Output of a DFT surrogate for materials that may not exist (not first-principles results)

formula	symmetry	system	functional	remark	(0/1-) acceptor level above the valence band [eV]
zinc sulfide	R3m	point defect Mo_Zn	ML-r2SCAN with HSE06 band edges	further charges may be stable	3.0
SnPtS	Pca2_1	point defect V_Sn	ML-r2SCAN+rVV10 with HSE06 band edges	further charges may be stable	0.7
AgCd2BS4	I-42m	Li on Cd's site	ML-HSE06	further charges may be stable	0.2
SnIn2MgAs4	I-42m	point defect C_As	ML-r2SCAN+rVV10 with HSE06 band edges	further charges may be stable	0.0
calcium nitride fluoride	I4_1/amd	point defect N_F	ML-DD-RSH-CAM	further charges may be stable	1.4
tungsten trioxide	P-1	point defect Sb_W	ML-r2SCAN with HSE06 band edges	further charges may be stable	1.0
Rh2ZnSe4	Fd-3m	point defect H_i	ML-DD-RSH-CAM	further charges may be stable	1.1
Cd2GeSiP4	I-4	V on Ge's site	ML-HSE06	further charges may be stable	0.6
silver metagermanate	P2_12_12_1	point defect Al_Ge	ML-r2SCAN with HSE06 band edges	further charges may be stable	0.5
ZnAs2	P21/c	Ge on As's site	ML-r2SCAN with HSE06 band edges	further charges may be stable	0.1
LiGeBO4	I-4	point defect N_O	ML-DD-RSH-CAM	further charges may be stable	5.5
chalcopyrite magnesium germanium phosphide	-	point defect Li_Mg	ML-DD-RSH-CAM	further charges may be stable	0.1
Cs2Ge2Se5	I-42m	point defect Al_Ge	ML-HSE06	further charges may be stable	0.8
Al6Cd5O14	Cmc2_1	point defect Mg_Al	ML-r2SCAN with HSE06 band edges	further charges may be stable	1.5
BaAu2O4	I41/a	O vacancy	ML-DD-RSH-CAM	further charges may be stable	2.7
SiAsTe3	R-3	Mn on Te's site	ML-HSE06	further charges may be stable	0.2
germanium telluride	R3m	point defect Al_Ge	ML-HSE06	further charges may be stable	0.3
AgP3O8	C2/m	point defect N_O	ML-HSE06	further charges may be stable	1.4
InAgGeO4	I-4	point defect V_O	ML-r2SCAN+rVV10 with HSE06 band edges	further charges may be stable	2.3
ZnCaSiO4	Pnma	point defect Li_Ca	ML-r2SCAN with HSE06 band edges	further charges may be stable	1.6
V4PbO9	P4/n	point defect v_V	ML-r2SCAN with HSE06 band edges	further charges may be stable	1.1
In3AsSe6	P-1	point defect Y_In	ML-DD-RSH-CAM	further charges may be stable	1.7
strontium tellurate	Pbcn	point defect N_O	ML-HSE06	further charges may be stable	2.3
trirutile-type magnesium bismuthate	-	point defect Pb_Bi	ML-r2SCAN with HSE06 band edges	further charges may be stable	0.6